Surrogate-model predictions for possibly hypothetical materials (not calculations):

When the SrZrO3–SrHf0.25Ti0.75O3 heterointerface, (001) orientation, at the in-plane lattice constant of CaHf0.75Ge0.25O3 is calculated with an ML model of a dielectric-dependent hybrid with spin–orbit coupling (remark: this method failed a lab check), the VBM of SrZrO3 relative to SrHf0.25Ti0.75O3 is -0.5 eV.
We ran an ML model of a dielectric-dependent hybrid with spin–orbit coupling on the β-(Al0.125Ga0.875)2O3–β-(Y0.375In0.625)2O3 heterointerface, (−201) orientation, at the in-plane lattice constant of β-Al0.5In0.25Ga1.25O3 (remark: this method failed a lab check) and found that its VBM of β-Al0.25Ga1.75O3 relative to β-Y0.75In1.25O3 is -0.6 eV.
When NaTaO3/PbHfO3 on LaGaO3(001) is calculated with an ML model of a dielectric-dependent hybrid with spin–orbit coupling (remark: this method failed a lab check), the VBM of NaTaO3 relative to PbHfO3 is -1.2 eV.
When the β-Al0.25In0.5Ga1.25O3–β-(In0.25Ga0.75)2O3 heterointerface, (010) orientation, at the in-plane lattice constant of β-In0.25Ga1.75O3 is calculated with an ML model of a dielectric-dependent hybrid with spin–orbit coupling (remark: this method failed a lab check), the VBM of β-Al0.25In0.5Ga1.25O3 relative to β-In0.5Ga1.5O3 is 0.1 eV.